formula, symmetry, method, compression modulus [GPa]
GdGaAl34N36, P3m1, ML-DFT-r2SCAN, 205